Calculated results with some random noise added

When a F interstitial defect paired with a Sc substitutional on Si in 4H-carborundum is calculated with approximate HSE06, the (0/2−) charge transition level above the VBM is 1.67 eV.

We ran approximate HSE06 on a H interstitial defect paired with a N substitutional on O in monoclinic zirconium oxide and found that its (2+/0) charge transition level above the VBM is 1.78 eV.

When a F substitutional on O paired with a C substitutional on Al in α-aluminium oxide is calculated with approximate HSE06 (remark: C_Al–F_O(-3) has rearranged away from the named sites; C_Al–F_O can rearrange into a lower defect), the (0/3−) charge transition level above the VBM is 5.48 eV.

When a W substitutional on Hf paired with a F substitutional on O in monoclinic ordered Hf0.5Zr0.5O2 in Pc (an ordered alloy) is calculated with approximate HSE06, the binding energy for F_O^• + W_Hf^• → (F_O–W_Hf)^•• (positive means attraction) is -0.27 eV.

When a S substitutional on O paired with a N substitutional on O in monoclinic hafnium dioxide is calculated with approximate HSE06 (remark: the host may rearrange around N_O–S_O(+3); a level of N_O–S_O may be missing), the binding energy for N_O^• + S_O^•• → (N_O–S_O)^••• (positive means attraction) is 2.25 eV.

We ran approximate HSE06 on Si on Ga's site next to interstitial F in wurtzite GaN in P63mc (remark: Si_Ga–F_i(+2) can rearrange into a lower defect; F_i can rearrange into a lower defect) and found that its binding energy for Si_Ga^• + F_i^• → (Si_Ga–F_i)^•• (positive means attraction) is -0.82 eV.

When Be diffusing interstitially in zinc-blende boron nitride in F-43m (2+ charge state) is calculated with approximate r²SCAN, the 3D migration barrier is 2.46 eV.

We ran approximate HSE06 on a Ga substitutional on Si paired with a C substitutional on O in alpha-quartz silicon(IV) oxide in P3_221 (remark: C_O–Ga_Si(+1) has rearranged away from the named sites; C_O–Ga_Si can rearrange into a lower defect) and found that its binding energy for C_O^•• + Ga_Si′ → (C_O–Ga_Si)^• (positive means attraction) is 4.29 eV.

When the In–vacancy pair moving on the Ru sublattice in hcp elemental ruthenium in P6_3/mmc is calculated with approximate r²SCAN, the 3D migration barrier is 2.73 eV.

We ran approximate r²SCAN on the Cl–vacancy pair moving on the O sublattice in rhombohedral lanthanum aluminum oxide in R-3c (1+ charge state) (remark: The final single points moved r2SCAN's barrier by +0.20 eV, so it depends on the k-points, or on which electronic state a run finds) and found that its migration energy along at least the [1 1 0] direction is 3.53 eV.

We ran approximate HSE06 on an O substitutional on P paired with a Cd substitutional on Ga in 3C-gallium monophosphide and found that its binding energy for Cd_Ga′ + O_P^• → (Cd_Ga–O_P)^× (positive means attraction) is 1.06 eV.

When a P substitutional on Si paired with a C substitutional on Si in zinc-blende Si0.5Ge0.5 in F-43m (an ordered alloy) is calculated with approximate HSE06 (remark: C_Si–P_Si(+1) can rearrange into a lower defect; C_Si(0) can rearrange into a lower defect; P_Si(+1) can rearrange into a lower defect), the binding energy for C_Si^× + P_Si^• → (C_Si–P_Si)^• (positive means attraction) is 0.57 eV.

We ran approximate HSE06 on a Ti substitutional on Hf paired with a P substitutional on Si in hafnon (hafnium(IV) silicate) and found that its binding energy for P_Si′ + Ti_Hf′′ → (P_Si–Ti_Hf)′′′ (positive means attraction) is -0.12 eV.

We ran approximate HSE06 on an O interstitial defect paired with a S substitutional in diamond-cubic germanium (remark: at or just beyond a band edge in HSE06) and found that its (0/−) charge transition level above the VBM is 0.45 eV.

When Si on Al's site next to a vacancy of N in wurtzite AlN in P63mc is calculated with approximate HSE06 (remark: Si_Al–v_N(+4) may not be converged), the binding energy for Si_Al^• + v_N^••• → (Si_Al–v_N)^•••• (positive means attraction) is -1.57 eV.

When Ge on Ga's site next to interstitial H in β-Ga2O3 in C2/m is calculated with approximate HSE06, the binding energy for neutral defects (positive means attraction) is -0.07 eV.

When a missing Y atom paired with a Ca substitutional on Y in cubic yttrium(III) oxide is calculated with approximate HSE06 (remark: the host may rearrange around Ca_Y–v_Y(-1)), the (−/3−) charge transition level above the VBM is 2.14 eV.

When Al migration by the vacancy mechanism in NiSi in Pnma (orthorhombic, on Ni's site, paired with a vacancy of Ni) is calculated with approximate r²SCAN, the migration energy (E_m) parallel to [0 1 0] is 2.35 eV.

When Ti diffusing interstitially in hexagonal lanthanum(III) oxide in P-3m1 (2+ charge state, unpaired electrons: 2) is calculated with approximate HSE06 (remark: The lowest form's or the saddle's largest moves, in the smaller cell and then in HSE06, add up to over 0.8 Å, so HSE06's value is less sure), the E_mig within the (0 0 1) plane is 1.31 eV.

When a C interstitial paired with a C interstitial in diamond (carbon) is calculated with approximate HSE06, the binding energy for E_F at the VBM (positive means attraction) is 5.41 eV.

We ran approximate HSE06 on C on S's site next to a vacancy of S in 2H-MoS2 in P63/mmc and found that its binding energy for C_S′ + v_S^× → (C_S–v_S)′ (positive means attraction) is 1.02 eV.

We ran approximate HSE06 on a missing Ge atom paired with a P substitutional on Ge in alpha-quartz germanium oxide in P3_121 (remark: the host may rearrange around P_Ge–v_Ge(0); P_Ge–v_Ge can rearrange into a lower defect) and found that its (0/−) charge transition level below the CBM is 2.28 eV.

When an O interstitial paired with a H interstitial defect in bixbyite indium sesquioxide in Ia-3 is calculated with approximate HSE06, the (2+/+) charge transition level below the CBM is 2.24 eV.

When In on Sn's site next to N on O's site in rutile SnO2 in P42/mnm is calculated with approximate HSE06 (remark: In_Sn–N_O(+4) may not be converged; N_O(+5) can rearrange into a lower defect; N_O(+5) may not be converged; the host may rearrange around N_O(+5)), the binding energy for E_F at the VBM (positive means attraction) is 2.87 eV.

We ran approximate HSE06 on a Ni interstitial defect paired with an In substitutional in diamond cubic elemental silicon and found that its (0/−) charge transition level above the VBM is 1.02 eV.

We ran approximate r²SCAN on O migration by the vacancy mechanism in TaC in Fm-3m (rock-salt, on C's site, paired with a vacancy of C) and found that its 3D migration barrier is 3.21 eV.

We ran approximate HSE06 on Ru diffusing interstitially in zinc-blende indium monophosphide in F-43m (1+ charge state, unpaired electrons: 3) (remark: The search reached its limit of time before it had tried every likely hop, so a lower path is likelier than usual) and found that its 3D migration barrier is 0.84 eV.